According to ML-r2SCAN meta-GGA, the (100) surface of PtZn in C2/m has a surface energy of 1.3 J m⁻². At the ML-r²SCAN+rVV10 level, amorphous Si35Hf31Zr22Ta12 oxide (remark: a learned potential made the glass) shows a dens. of 5.7 g/cm^3. According to ML-r²SCAN with HSE06 band edges, a vacant arsenic site (Vac_As) in RuSbAs in #14 (at the allowed chemical potentials that minimize its formation energy) (remark: further charges may be stable) has a defect formation enthalpy with the Fermi energy at midgap of 2.4 eV. According to ML-r²SCAN+rVV10 with HSE06 band edges, BaTiO3 (100) (P4mm) covered by ZrH2 (101) (I4/mmm) (remark: this method failed a lab check) has an n-type Schottky barrier of 0.1 eV.